Task: estimate the ML-r2SCAN+rVV10 result for bilayer PdScS (remark: this method failed a lab check).
Answer: work of separation 0.43 J/m²

Task: estimate the ML-r2SCAN+rVV10 result for 2L-ZnPI3 (remark: this method failed a lab check).
Answer: work of separation 0.21 J/m²